Crystal; Space group; Theory; Predicted band gap [eV]
K2Y2Sb2S; I4/mmm; ML-r2SCAN+rVV10; 0.00
La5Ce2O12; #12; ML-r2SCAN+U; 1.13
Hf5B2; #15; ML-r2SCAN meta-GGA; 0.00
NaCaSi4; #166; ML-r2SCAN meta-GGA; 0.00